None of the values below was calculated or measured; each is a machine-learned estimate of what the named method would yield. Some random noise has been added.

Using ML-HSE06, we find that the binding energy for zinc-blende InP containing Cl occupying one P site and a single Nb interstitial as nearest neighbours (remark: all defects neutral) is 0.71 eV.
For a system consisting of interstitial Sc and the Ni_i defect side by side in C, the ML-HSE06 neutral binding energy (referenced to the two isolated neutral defects, positive if pairing is favoured) is 4.6 eV.
For Re at a site normally held by Al and the N_i defect on neighbouring sites in LaAlO3, the binding energy (separated minus paired, all defects neutral) at the ML-HSE06 level of theory is about 2.1 eV.
When Sc2O3 with Sb on the O sublattice sitting right next to the Re-on-Sc substitution is treated with ML-HSE06, the pair binding energy (energy of the isolated neutral defects minus that of the neutral pair) is 1.0 eV.
